Neither calculated nor measured, every value below is a machine-learned model's estimate of what the named method would find. Some random noise has been added.

If estimated r2SCAN+rVV10 is used for the RuAl(110)/SrHfO3(001) (orthorhombic perovskite structure) stack with H at a dose of 7.4e14 cm^-2 between the layers (remark: this method failed a lab check: a work of adhesion's change between two substrates), the resulting relaxed adhesion energy (work per area to split the interface, minimized over which surface keeps the impurity) is 1.0 J/m².
Using estimated r2SCAN, we find that the relaxed separation energy per unit area for Mo(110) deposited over 3.2 atoms/nm² of Cl on ZrC(110) (rock salt structure) (remark: not checked against measurements) is 2.1 J/m².
Result for spinel-type MgAl2O4(001) covered first with 1.4e15 atoms/cm² of Cl and then with Pd(111) (remark: not checked against measurements), estimated r2SCAN level, work of separation: about 0.1 J/m².
As for the Ir(001)/antifluorite-type Na2O(111) stack with 13.5 atoms/nm² of Cr between the layers (remark: not checked against measurements), the work of separation (relaxed, with the impurity staying on whichever surface gives the lower energy) with estimated r2SCAN comes out at 1.6 J/m².
Note on La-ended La2SiO5(010) (X1 oxyorthosilicate structure) coated with In(101), with 3.2 atoms/nm² of F at the boundary (remark: this method failed a lab check: a work of adhesion's change between two substrates): work of separation (relaxed separated slabs minus the joined interface, per unit area, with the impurity on its preferred side) with estimated r2SCAN+rVV10 is about 1.1 J/m².
In estimated r2SCAN, the work of separation associated with the CuPd(110)-on-IrO2(100) (rutile structure) interface carrying 2.4e14 atoms/cm² of H (remark: not checked against measurements) is 1.6 J/m².
Applied to the NiAl(110)/rutile-type MgF2(110) stack with Mn at 12.6 atoms per nm² between the layers (remark: not checked against measurements), estimated r2SCAN gives the film-substrate work of separation (including relaxation, with the impurity remaining on the surface where it is more stable) as about 0.3 J/m².
Note that the estimated r2SCAN separation energy per unit area (after relaxation, impurity kept on the side that minimizes the energy) for the Cu(001)/Ta3N5(110) (pseudobrookite structure) boundary decorated with 4.4 atoms/nm² of O (remark: not checked against measurements) is about 0.61 J/m2.
Using estimated r2SCAN, we find that the impurity-modified work of separation for an interface holding Ti at a coverage of 2/3 ML between W(110) and polar orthorhombic hafnia-type HfO2(110) (remark: not checked against measurements) is 2.3 J/m2.
What does estimated r2SCAN give for the interfacial work of separation (both surfaces relaxed, impurity retained by the one that binds it more strongly) of the Sn(100)/PtSi(111) (MnP structure) boundary decorated with H at an areal density of 8.3 nm^-2 (remark: not checked against measurements)? 0.5 J/m2.
Density functional theory with estimated r2SCAN+rVV10 puts the relaxed work of adhesion for Ni(111) bonded to BaF2(111) (fluorite structure) with an amount of Zr equivalent to 0.38 ML in between (remark: this method failed a lab check: a work of adhesion's change between two substrates) at 1.2 J/m².
Applied to the Ir(001)/Al2O3(0001) (corundum structure) interface after the addition of 0.40 ML of N (remark: not checked against measurements), estimated r2SCAN gives the interfacial work of separation as 0.7 J/m2.
